Within ML-r²SCAN, CaAg2Pt2 (I4/mmm) is found to have a bulk resistivity at room temperature of 9.0 uOhm cm. Within ML-r2SCAN+rVV10, amorphous HfO<sub>2</sub>-In<sub>2</sub>O<sub>3</sub>-Nb<sub>2</sub>O<sub>5</sub> (molar ratio 60.1:25.2:14.7) (remark: a learned potential made the glass) is found to have a Young's modulus E of 117 GPa.